These calculated values have been blurred a little, so none is exact

HfO2 (Pca21), Ta on Hf's site next to interstitial H; approximate HSE06 hybrid DFT (remark: some electrons of Ta_Hf–H_i(-6) may be the host's own; Ta_Hf–H_i(-6) may not be converged; some electrons of Ta_Hf(-5) may be the host's own; Ta_Hf(-5) may not be converged); pair binding energy (isolated defects minus complex) for Ta_Hf′′′′′ + H_i′ -> (Ta_Hf-H_i)′′′′′′ 0.32 eV